Surrogate-model predictions

Compound; Method; Remark; Work of separation [J/m²]
body-centered cubic Mo(110) deposited on cubic Ni3Ge(111); ML-predicted r²SCAN+rVV10; -; 4.8
perovskite Ti3AlN(100) deposited on B2 PrCd(100); ML-predicted r²SCAN+rVV10; -; 2.2
tetragonal Pr2O2Te(101) deposited on orthorhombic BaCu2S2(101); ML-predicted r²SCAN+rVV10; -; 0.9
P63/mmc Hf2S(0001) on C2/c GdNbO4(110); ML-predicted r²SCAN+rVV10; this method failed a lab check: work of separation; 2.2
face-centered cubic Ag(110) deposited on L12 ThRh3(111); ML-predicted r²SCAN+rVV10; -; 2.5
Fm-3m Ag(111) on Pm-3m Ti3AlN(100); ML-predicted r²SCAN+rVV10; -; 2.4
spinel ZnCr2O4(110) deposited on hexagonal SrP(10-10); ML-predicted r²SCAN+rVV10; -; 2
Im-3m Ir3Ge7(110) on P-4m2 AlInAs2(100) [zincblende (110)]; ML-predicted r²SCAN+rVV10; this method failed a lab check: work of separation; 1.8
cubic Ge(110) deposited on orthorhombic Sr3As4(110); ML-predicted r²SCAN+rVV10; -; 1.1
I4/mmm Pt2Si(112) on Pm-3m HfRu(110); ML-predicted r²SCAN+rVV10; -; 4.3
Fm-3m Co2FeAl(110) on P41212 SiO2(100); ML-predicted r²SCAN+rVV10; this method failed a lab check: work of separation; 2.3
P63/mmc AlTi4N3(0001) on Fm-3m PbS(100); ML-predicted r²SCAN+rVV10; this method failed a lab check: work of separation; 3.5